Surrogate-model predictions for possibly hypothetical materials.

ML-r2SCAN run on La2Co3Ge2As2Pt (space group P4/mmm) finished: g(EF) = 0.50 per eV per atom
ML-r2SCAN run on Ir6In5B2 (space group P-62m) finished: g(EF) = 0.32 per eV per atom
ML-r2SCAN run on La3Al9FeMo3Pt (space group Fmmm) finished: g(EF) = 0.49 per eV per atom
ML-r2SCAN run on La3NiRh6Pt2 (space group R-3m) finished: g(EF) = 0.60 per eV per atom
ML-r2SCAN run on Sc2V3Si (space group R-3m) finished: g(EF) = 0.9 per eV per atom
ML-r2SCAN run on ZrHf2W (space group P4/mmm) finished: g(EF) = 1.4 per eV per atom
ML-r2SCAN run on Au10Sc2Bi (space group Fmmm) finished: g(EF) = 0.36 per eV per atom
ML-r2SCAN run on MgZrNb2 (space group Cmm2) finished: g(EF) = 1.0 per eV per atom
ML-r2SCAN run on Sc4Pd3Si (space group Im-3m) finished: g(EF) = 0.56 per eV per atom
ML-r2SCAN run on Ta4Nb7 (space group P-1) finished: g(EF) = 1.3 per eV per atom
ML-r2SCAN run on Pt4NbFe5 (space group P4/mmm) finished: g(EF) = 0.63 per eV per atom
ML-r2SCAN run on Li2ZnSn (space group P6_3/mmc) finished: g(EF) = 0.13 per eV per atom